At the ML-r²SCAN level, VNiP (space group Pnma) shows a shear modulus μ of 106 GPa.
According to ML-r2SCAN+rVV10 with HSE06 band edges, the Ir(111) (Fm-3m)/MgF2(101) (P42/mnm) interface, lattice match 2 (remark: this method failed a lab check) has an n-type SBH of 4.04 eV.
According to ML-r2SCAN+rVV10, P-3m1 TiS2(0001) on Pnnm CrB4(001), fit 3 (remark: this method failed a lab check) has an interfacial work of separation of 1.41 J/m^2.
According to ML-HSE, CsH2AsO3Se (space group P1) has a predicted VBM–CBM gap of 4.33 eV.
According to ML-r²SCAN, TaCr2 on GaAs(110) has an interfacial energy σ of 1.11 J/m^2.
At the ML-r²SCAN level, Pt3Si on a H-terminated diamond(111) substrate shows an interfacial energy σ of 0.28 J/m^2.
According to ML-r2SCAN+rVV10 with HSE06 band edges, Fddd Sc2Te3(001) on P63/mmc MoS2(0001) has a valence band step from MoS2 to Sc2Te3 of 1.04 eV.
At the ML-r2SCAN+rVV10 level, Pb3MgS4 (space group I-43m) shows a mean linear CTE at 300 K of 19.2 ×10⁻⁶ K⁻¹.